Surrogate-model predictions for real and hypothetical materials (not simulated directly):

ML-DFT (r2SCAN) run on CuAgF6 (Cc, monoclinic) finished: T_MFA = 351 K
ML-r2SCAN+U run on Zr3Cu2GeO10 (P1) finished: ρ = 5.74 g/cm3
ML-DFT (r2SCAN) run on SnRh4Ti3 (Pmma, orthorhombic) finished: ρ0λ product = 16.7 ×10⁻¹⁶ Ω m²
ML-DFT (r2SCAN) run on Bi2AlHf6 (P-62m, hexagonal) finished: reflectance at the local minimum of the reflection spectrum = 42.2 %
ML-DFT (r2SCAN) run on Zr3MoAl8 (R3m) finished: T_MFA = 131 K
ML-DFT (r2SCAN) run on Ca3Al2N4 (Pnnm) finished: C66 = 75.8 GPa
ML-r2SCAN with spin–orbit coupling run on Sc2SrO4 (P1, triclinic) finished: r2SCAN Eg w/ SOC = 3.97 eV
ML-DFT (r2SCAN) run on PdNiCs4SbP3 (P21/m, monoclinic) finished: ρ = 4.52 g/cm3